Output of a DFT surrogate for known or invented materials:

Calculations on monoclinic NiGeO₃ (C2/c, #15) with ML-HSE06 with spin-orbit coupling where it matters, over all directions yield a CBM effective mass of 0.4 m_0.